Estimated by a model fitted to DFT

crystal & space group & case & theory & remark & result \\
\hline
monoclinic HfO2 & - & Be on Hf's site next to Sr on Hf's site & surrogate HSE06 & - & binding energy (positive if they attract) (Be_Hf(0) + Sr_Hf(0) → Be_Hf–Sr_Hf(0)) 2.13 eV \\
corundum (Al2O3) & - & nearest-neighbor pair of an extra, interstitial Be atom and a Ba_Al substitution & ML-predicted HSE06 & shallow levels aren't counted & ε(+1/-1) above the valence band maximum 6.43 eV \\
cubic BAs & F-43m & single C atom replacing B and a single Se atom replacing As side by side & ML-estimated HSE06 & shallow levels aren't counted & +1/0 charge-state transition energy above the VBM 0.63 eV \\
hexagonal La2O3 & - & interstitial Mn atom in the first coordination shell of the Cd-on-La substitution & ML-HSE06 & - & binding energy, neutral complex from neutral partners 3.59 eV \\
zinc-blende GaAs & - & Li_i defect next to an extra Li atom between lattice sites & ML-predicted HSE06 & - & charge-conserving binding energy for Li_i(+1) + Li_i(+1) + 2 e⁻ → Li_i–Li_i(0) -0.12 eV \\
4H-SiC & - & C on the Si sublattice paired with interstitial Fe at nearest-neighbour distance & ML-predicted HSE06 & - & fixed-charge binding energy (q = +1) 1.18 eV \\
cubic Y2O3 & Ia-3 & H at an interstitial site paired with Sn on the Y sublattice at nearest-neighbour distance & ML-estimated HSE06 & shallow levels aren't counted & ε(0/-2) − E_V 4.38 eV \\
β-Ga2O3 & - & interstitially diffusing N carrying total charge -3 & ML-estimated HSE06 & - & migration barrier 1.51 eV \\
wurtzite ZnO & P63mc & Mo in place of one Zn atom paired with a vacant O site & ML-predicted HSE06 & - & binding energy (positive if they attract) (Mo_Zn(+3) + v_O(+2) → Mo_Zn–v_O(+5)) -2.36 eV \\
β-Si3N4 & P63/m & Fe_Si-Sc_Si complex & estimated HSE06 & - & energy gain upon Fe_Si(-1) + Sc_Si(-1) → Fe_Si–Sc_Si(-2) -0.5 eV \\
wurtzite GaN & P63mc & first-neighbour pair formed by Nb on the Ga sublattice and Li on the Ga sublattice & ML-predicted HSE06 & - & binding energy of the complex formed via Li_Ga(-2) + Nb_Ga(+2) → Li_Ga–Nb_Ga(0) 2.25 eV \\
monoclinic ZrO2 & - & Al on Zr's site next to interstitial Ni & estimated HSE06 & - & pair binding energy for a Fermi level at mid-gap 1.1 eV \\
TiO2 & - & interstitially diffusing Co in the 0 charge state, anatase & estimated HSE06 & - & rate-limiting migration barrier 0.64 eV \\
HfSiO4 & I41/amd & single W atom replacing Si and C on the Hf sublattice side by side & surrogate HSE06 & shallow levels aren't counted & ε(-2/-3) above the valence band maximum 5.95 eV \\
α-quartz SiO2 & - & complex of sodium at a silicon site and a Sn_Si substitution & surrogate HSE06 & - & binding energy, neutral complex from neutral partners 0.86 eV \\
diamond cubic Si & - & C_i-Si_i pair & ML-estimated HSE06 & shallow levels aren't counted & thermodynamic charge transition level (+1/0) from the valence band 0.57 eV \\
zinc-blende ZnSe & - & diffusing Ru interstitials [+2] & ML-predicted HSE06 & - & diffusion barrier 1.23 eV \\
bixbyite In2O3 & - & Br_O-O_In complex & estimated HSE06 & shallow levels aren't counted & ε(+3/+2) above the valence band maximum 0.33 eV \\
w-AlN & - & Sc atom occupying an Al site paired with an O_i interstitial & estimated HSE06 & shallow levels aren't counted & 0/-2 thermodynamic level below the CBM 2.61 eV \\
Si2N2O & Cmc21 & Mg on Si's site next to S on N's site & estimated HSE06 & - & binding energy (Fermi level at the valence band's top) 0.88 eV \\
cubic Sc2O3 & Ia-3 & complex of Nb at a Sc site and an extra, interstitial Li atom & ML-estimated HSE06 & - & binding energy (positive if they attract) (Nb_Sc(-1) + Li_i(+1) → Nb_Sc–Li_i(0)) 0.65 eV \\
h-BN & - & Mn_B substitution next to interstitial Cr & ML-HSE06 & - & binding energy of the complex formed via Mn_B(0) + Cr_i(+1) → Mn_B–Cr_i(+1) 2.61 eV \\
Ge-I & - & single Se atom replacing Ge and substitutional Ga on the Ge site on neighbouring sites & ML-HSE06 & - & binding energy of the neutral pair 1.69 eV \\
ZrN & Fm-3m & H_N + V_N complex, rock-salt & ML-r2SCAN & - & hopping barrier for long-range diffusion 2.18 eV \\